Estimates, from a fitted model

Columns: ML-estimated enthalpy of formation [eV/atom]; ML-estimated thermal conductivity [W m⁻¹ K⁻¹]; ML-estimated Young's modulus [GPa]; ML-estimated atomic volume [Å³]
BO$_2$, -1.97 11.0 35.1 12.3
Na$_2$TaI$_6$, -0.97 0.55 15.7 37
BaSO$_3$, -2.48 2.42 62 16.1
rhombohedral Co$_{5.64}$Mo$_{7.36}$ (R-3m), -0.03 13.4 289 13.3
Sc$_2$Ga, -0.60 7.9 112 21
Mg$_{0.96}$Zn$_{0.04}$F$_2$, -3.86 14.8 134 10.8
Nb$_{4.3884}$Ta$_{0.3816}$Te$_4$, -0.45 3.38 109 22
Ga16Sn7 (I-43m), -0.02 26.5 62 22
Gd$_{0.4}$La$_{0.6}$, -0.06 7.4 41.6 35
TlSbO, -0.73 1.55 30.7 24
As$_4$PtS$_{12}$, -0.17 2.87 28.4 23
KNb3Sb2O13, -2.38 2.48 129 14.3
Tl(AuTe)$_2$, -0.14 6.1 34.0 27
Li3.12As0.25P0.75O4, -2.57 3.24 101 9.9
Sc$_5$Pt, -0.56 2.05 88 22
Ga5HO8, -2.13 6.8 212 9.8